crystal & space group & theory & birefringence \\
\hline
Mg$_2$Ta$_2$O$_7$ & Fd-3m & ML-r²SCANh, of the electrons alone, at long wavelengths & 0.000 \\